{"compound": "Sc3Hf5", "space_group": "Pmm2", "method": "ML-r2SCAN", "intrinsic resistivity at 300 K [micro-ohm cm]": 71}